Formula  Symmetry  System  Theory  Remark  Result
NbPd3/ZnO(0001)  -  -  ML-r2SCAN with HSE06 band edges  this method failed a lab check  electron barrier height -0.54 eV
ZrRh3/GaAs(001)  -  -  ML-r2SCAN  -  energy per unit interface area 0.24 J/m^2
Rh6IrMg12  I-42m  -  ML-r2SCAN  -  modulus of rigidity 39.6 GPa
H2BOBr3  P21/c  -  ML-r2SCAN+rVV10  -  modulus of rigidity 5.0 GPa
4H-SiC covered by amorphous Al0.7P0.3O1.8  -  -  ML-r2SCAN with hybrid band edges  a learned potential made the glass; this method failed a lab check  electron barrier from 4H-SiC into Al0.7P0.3O1.8 2.14 eV
SnTm2Te  I41/amd  -  ML-r2SCAN  -  heat of formation -1.23 eV per atom
CeAgSe2  P-3m1  Ce vacancy, at the allowed chemical potentials that minimize its formation energy  ML-r2SCAN with HSE06 band edges  further charges may be stable  ΔHf (EF = E_VBM + Eg/2) 0.59 eV
BiBa3LiO6  C2/c  -  ML-r2SCAN  -  electron band mass 0.69 mₑ
La2Sn5/CdSe(000-1)  -  -  ML-r2SCAN  -  energy per unit interface area -0.83 J/m^2
In2Sn  P63/mmc  (21-30) surface  ML-RPBE  -  work function Φ 3.80 eV
OsIrV6Hf4  I4/mmm  (110)-oriented surface  ML-r2SCAN  -  γ_surf 2.65 J/m^2
InBAsP  R3m  at 300 kelvin  ML-r2SCAN+rVV10  -  lattice thermal conductivity κ_pure of isotopically pure material 33 W m-1 K-1
Al2GeSe  Pna21  temperature: 300  ML-r2SCAN+rVV10  -  direction-averaged phonon thermal conductivity of the isotopically pure crystal at 300 K from the Boltzmann transport equation with r2SCAN 19.4 W m-1 K-1
AcCeRb2Te4  P2/m  -  ML-HSE06  -  predicted energy band gap 2.67 eV
VCsF4  C2/c  -  ML-r2SCAN+U and HSE06  -  εs 7.1
RuNiSe4  P21/c  -  ML-r2SCAN  -  B0 109 GPa